Learned estimates of DFT results for materials that may not exist

Calculations on YPdGa2Al [P3m1] with ML-r²SCAN yield a predicted band gap of 0.00 eV.

Calculations on Fr2ReSnGe2I8O4 [I4/mmm] with ML-r2SCAN+rVV10 yield a predicted band gap of 0.75 eV.

Calculations on ScMo3N6 [P6322] with ML-r²SCAN yield a predicted band gap of 0.00 eV.

Calculations on Sc2Ga6Cu14Rh2Au3 [C2/m] with ML-r²SCAN yield a predicted band gap of 0.00 eV.